Machine-learning estimates, not calculations

Task: estimate the ML-r2SCAN+rVV10 result for hexagonal Ti(10-10) deposited on hexagonal Pd2Si(11-21).
Answer: W_sep 4.22 J m⁻²

Q: What does ML-r2SCAN+rVV10 give for orthorhombic Ni2Si(100) deposited on tetragonal WSi2(001)?
A: The W_sep is 4.43 J m⁻².

Q: What does ML-r2SCAN+rVV10 give for cubic LaSb(100) deposited on rhombohedral RbIO3(11-20) (remark: this method failed a lab check: work of separation)?
A: The W_sep is 0.81 J m⁻².

Task: estimate the ML-r2SCAN+rVV10 result for cubic LaSe(100) deposited on cubic RbF(100) (remark: this method failed a lab check: work of separation).
Answer: W_sep 0.58 J m⁻²